Surrogate-model predictions

* Nb₃Ge(100) (Pm3̄n) on a Ta₃Al₂C(100) (P4₁32) substrate: surrogate r²SCAN+rVV10 work of separation 4.69 J/m²
* Cmcm FeAl6(111) on Pnma Ni2Si(100): surrogate r²SCAN+rVV10 work of separation 3.81 J/m²
* Pm-3m HfIr3(111) on Fm-3m YP(100): surrogate r²SCAN+rVV10 work of separation 2.77 J/m²
* BaPdS₂(110) (Cmcm) on an InN(112̄0) (P6₃mc) substrate: surrogate r²SCAN+rVV10 work of separation 0.93 J/m²
* Cr₃C₂(001) (Pnma) on a FeNi(100) (P4/mmm) substrate: surrogate r²SCAN+rVV10 work of separation 4.87 J/m²
* P4/mmm NbIr(100) on I4/mmm Ba2ZnN2(101): surrogate r²SCAN+rVV10 (remark: this method failed a lab check: work of separation) work of separation 1.86 J/m²
* Fm-3m TiC(100) on Pm-3m Ti3InN(100): surrogate r²SCAN+rVV10 work of separation 4.59 J/m²
* LaCu₂(0001) (P6/mmm) on a RuO₂(101) (P4₂/mnm) substrate: surrogate r²SCAN+rVV10 work of separation 3.46 J/m²